| Crystal | Symmetry | Case | Method | Remark | Result |
|---|---|---|---|---|---|
| a-Hf₈₅Ti₁₅ | - | - | ML-r2SCAN | a learned potential made the glass; the modulus is about 15% above a fully relaxed glass's | tensile modulus 86 GPa |
| tetragonal Ta₅Si₃ (110) contact on tetragonal Ba₂HfS₄ (001) | - | - | ML-r2SCAN+rVV10 with HSE06 band edges | this method failed a lab check | n-type Schottky barrier height -0.88 eV |
| non-crystalline Bi₁₁Se₈₉ | - | - | ML-r2SCAN+rVV10 | a learned potential made the glass | mass density ρm 4.66 g/cm^3 |
| FrNdCdPo₂Te(101) | No. 46 | - | ML-r2SCAN | - | surface energy σ 0.26 J/m² |
| Fe₃Si/H-terminated diamond (001) contact | - | - | ML-r2SCAN with HSE06 band edges | this method failed a lab check | n-type Schottky barrier height 4.91 eV |
| Sc8Ni2Al | C2/m | - | ML-r2SCAN | - | predicted bandgap 0.00 eV |
| RaBON | R-3c | C on N's site | ML-r2SCAN with HSE06 band edges | further charges may be stable | transition level ε(0/−) measured from the VBM 2.00 eV |
| Li2HfN2 | I-42d | (106) surface | ML-r2SCAN | - | E_vac − E_VBM 3.31 eV |
| MgPtGaSi₂ | No. 119 | - | ML-r2SCAN | - | plasma frequency 4.93 eV |
| monolayer GeS on In(101) | - | - | ML-r2SCAN+rVV10 with HSE06 band edges | this method failed a lab check | n-type Schottky barrier height 0.81 eV |
| Y₄RaTeO₂ | No. 10 | - | ML-HSE06 | - | predicted bandgap 0.00 eV |
| Tl₃AlS₃ | No. 11 | - | ML-r2SCAN+rVV10 | - | predicted bandgap 1.11 eV |
| non-crystalline 66.2HfO₂–25Al₂O₃–8.8ZnO (mol%) | - | - | ML-r2SCAN | a learned potential made the glass | zero-frequency dielectric constant 14.9 |
| ZnSnO₃ | No. 161 | point defect N_O | ML-HSE06 | further charges may be stable | transition level ε(+/0) measured from the VBM 0.93 eV |
| Sr6Ga2Si4Ir3Rh3 | P4mm | - | ML-r2SCAN+rVV10 | - | plasma frequency 2.44 eV |
| Ag₃AuSe₂ | No. 214 | - | ML-r2SCAN | without LO-TO splitting | highest optical phonon frequency at Γ 206 cm^-1 |